Crystal; Symmetry; Case; Method; Remark; Result
single-layer MoSSe (Se side down)/Nb(110) interface; -; -; ML-r2SCAN+rVV10 with HSE06 band edges; this method failed a lab check; electron barrier 0.88 eV
Cr₂VSi₆; C222, #21; (010) surface; ML-PBEsol; -; surface energy 2.18 J/m²
Co in hcp Co at 500 K; -; -; ML-r2SCAN; -; free energy of segregation to grain boundaries -0.10 eV
tetragonal HfO₂(001)/InGaZnO₄(112̄0) heterointerface; -; -; ML-r2SCAN+rVV10 with HSE06 band edges; -; valence offset (film less substrate) -0.75 eV
Sc₂Ba₃N₄; C2/c, #15; (201̄) surface, from the bulk band edges; ML-HSE06; -; ionization potential 2.23 eV
Pt₂Si(100)/MoO₃(100); -; -; ML-r2SCAN+rVV10 with HSE06 band edges; this method failed a lab check; electron barrier 0.28 eV
zinc indium tungsten oxide glass (In/(Zn+In+W) = 0.15, W/(Zn+In+W) = 0.08); -; -; ML-r2SCAN+rVV10; a learned potential made the glass; formation energy -1.69 eV/atom
TaPaGa₂Zn₄O₁₂; P1̄, #2; -; ML-r2SCAN; -; energy of formation -2.35 eV per atom
Al0.875Ga0.125As/Al0.4375Ga0.5625As on GaAs(110); -; -; ML-HSE06+SOC; this method failed a lab check; electron barrier from the first layer into the second 0.20 eV
Cr₂Ca₂CsH₁₁; I4/mmm, #139; -; ML-r2SCAN; -; mean electron mass 1.41 electron masses
Ga3AsN2; Cc; -; ML-r2SCAN; -; electronic permittivity by r2SCAN 8.0
InW₂C; P6₃/mmc, #194; (0001) surface; an ML model of the study of adsorption in HSE06+D4 (starting from r2SCAN+rVV10's structures); -; adsorption energy of CO by HSE06+D4 -2.21 eV